Estimated by a model fitted to DFT

Crystal  Method  Remark  Work of separation [J m⁻²]
C2/m Ni3Sn4(100) on P-6m2 NbN(10-10)  estimated r2SCAN+rVV10  -  2.02
BaCO3(101) [Pnma] with a Li(100) [Im-3m] overlayer  estimated r2SCAN+rVV10  this method failed a lab check: work of separation  0.75
P63/mmc Zr3Al3C5(0001) on Pm-3m ZrIr3(100)  estimated r2SCAN+rVV10  -  4.69
Pm-3m CoGa(111) on I4/mcm CoSn2(110)  estimated r2SCAN+rVV10  -  2.77
TiAl(001) [P4/mmm] with a NiAl(110) [Pm-3m] overlayer  estimated r2SCAN+rVV10  -  4.12
CuPN2(110) [I-42d] with a NbN(10-10) [P-6m2] overlayer  estimated r2SCAN+rVV10  this method failed a lab check: work of separation  0.81
CaCl2(100) [Pnnm] with a Cu(111) [Fm-3m] overlayer  estimated r2SCAN+rVV10  this method failed a lab check: work of separation  0.41
NdGaO3(110) [Pnma] with a MgF2(101) [P42/mnm] overlayer  estimated r2SCAN+rVV10  -  1.42
P-6m2 MoP(0001) on Fm-3m Ir2P(110)  estimated r2SCAN+rVV10  -  4.8
Al2O3(0001) [R-3c] with a Sc5Ge3(0001) [P63/mcm] overlayer  estimated r2SCAN+rVV10  this method failed a lab check: work of separation  2.4
P4/nmm TaMoN(001) on P4/mmm K2PdCl4(001)  estimated r2SCAN+rVV10  this method failed a lab check: work of separation  0.92
NbTe4(100) [P4/mcc] with a LiPd(0001) [P-6m2] overlayer  estimated r2SCAN+rVV10  -  1.73